| crystal | symmetry | case | theory | remark | result |
|---|---|---|---|---|---|
| amorphous Ge19As23Te43S15 | - | - | ML-r2SCAN+D3 | a learned potential made the glass | predicted E_gap (excl. tail states) 1.15 eV |
| orthorhombic GeSe(001) on orthorhombic PdSe2(001) | - | - | ML-r2SCAN+rVV10 | this method failed a lab check | W_sep 0.34 J/m^2 |
| CaBi2PdO6 | R3 | paired Ca-on-Bi and Bi-on-Ca antisites, charge: 0 | ML-r²SCAN | - | formation energy of a close antisite pair 0.15 eV |
| In-doped Pt at 400 K | - | - | ML-r²SCAN | - | grain boundary segregation free energy -0.22 eV |